Estimates, from a fitted model

# ML-estimated bulk modulus [GPa]; ML-estimated linear coefficient of thermal expansion [10⁻⁶/K]; ML-estimated Knoop hardness [GPa]; ML-estimated melting point [K]; ML-estimated mean atomic volume [Å³ per atom]
Ta0.44Fe0.56 | 236 8.9 16 1908 13.84
TiAg3 | 108 16.6 1.6 1271 16.91
KAs5 (Pmc21) | 16.3 24.8 1.4 663 28.2
CsTaP2O8 | 30.2 12.6 5.4 1458 16.32
BaCoSi3 (I4mm) | 79 12.6 6.7 1397 18.44
CuBi2Se4 | 44.0 14.3 1.1 898 25.9
K5O3N | 24.8 31.1 1.2 808 21.6
Cd0.02Mg0.98O | 160 11.3 9 2838 9.38
F2Ni4O7Si2 | 155 10.6 9 1785 10.16
Ga0.1078In0.4312Nb3Te4 | 73 11.5 3.3 1623 24.9
Zr2.25Ti0.75Sb | 103 9.9 5.6 1866 21.3
PAgGe | 66 11.5 4.3 950 20.3
MoTaV | 232 6.7 5.1 2438 15.86
LiBr0.32Cl0.68 | 32.0 44.9 0.32 829 18.45
Er4Ti5PbO17 | 187 8.7 10 1871 11.82
Mg2.3Fe0.7Si9B36C | 161 5.2 22 1891 9.75